Formula & Symmetry & Method & Valence-band spin-splitting energy [meV] \\
\hline
FrKS2 & C2/c & ML-r2SCAN + SOC & 0.00 \\
C11H14AuCl4NOS & P-1, #2 & ML-r2SCAN + SOC & 0.00 \\
LiSr2IO6 & P21/c, #14 & ML-r2SCAN + SOC & 0.00 \\
KLuBeS3 & Cmcm, #63 & ML-r2SCAN + SOC & 0.00 \\
CaGeS2 & Pmn21, #31 & ML-r2SCAN + SOC & 4.28 \\
In2TiSe5 & C2/m & ML-r2SCAN + SOC & 0.00 \\
Rb3NaCe2Se6 & C2/m, #12 & ML-r2SCAN + SOC & 0.00 \\
Ca4Ce3O10 & I4/mmm, #139 & ML-r2SCAN + SOC & 0.00 \\
LiBaLaS3 & Pnma, #62 & ML-r2SCAN + SOC & 0.00 \\
Sr3SnI2 & Fddd, #70 & ML-r2SCAN + SOC & 0.00 \\
YAgSeS & P21, #4 & ML-r2SCAN + SOC & 0.00 \\
(B2H10N2)Br2 & C2/m & ML-r2SCAN + SOC & 0.00 \\
K14Ce7InTeI43 & P21 & ML-r2SCAN + SOC & 0.37 \\
Ba5V3O12Br & P63/m, #176 & ML-r2SCAN + SOC & 0.00 \\
BaTb2Sc2Ge2O11 & Amm2, #38 & ML-r2SCAN + SOC & 0.08 \\
RbLi(BH4)2 & Cmc21, #36 & ML-r2SCAN + SOC & 0.09 \\
Cu2CdSiTe4 & I-42m & ML-r2SCAN + SOC & 0.05 \\
Sr4Zn3F14 & Pm, #6 & ML-r2SCAN + SOC & 0.07 \\
BaIn2As4S7 & P31m, #157 & ML-r2SCAN + SOC & 0.76 \\
K7TlI16 & P-1 & ML-r2SCAN + SOC & 0.00 \\
Ca2In2SnSe6 & R3, #146 & ML-r2SCAN + SOC & 14.19 \\
Na2H4TeO6 (sodium tellurate dihydrate) & C2/c, #15 & ML-r2SCAN + SOC & 0.00 \\
K4CaZn3F12 & Im-3m & ML-r2SCAN + SOC & 0.00 \\
RbGaPo2 & I4/mcm & ML-r2SCAN + SOC & 0.00 \\
C5H6N6 & P2/c, #13 & ML-r2SCAN + SOC & 0.00 \\
C13H9ClK2P4 & P-1 & ML-r2SCAN + SOC & 0.00 \\
Ra2LaV2O7(PO4) & P21/c, #14 & ML-r2SCAN + SOC & 0.00 \\
RaRbTeF & P4/nmm, #129 & ML-r2SCAN + SOC & 0.00 \\
ZrCr2O8 & P-31c & ML-r2SCAN + SOC & 0.00 \\
SrCaMgSi2O7 & Cmm2, #35 & ML-r2SCAN + SOC & 0.02 \\
AgYTeO3F4 & P-1, #2 & ML-r2SCAN + SOC & 0.00 \\
Cs2AlSb2 & Pnma, #62 & ML-r2SCAN + SOC & 0.00 \\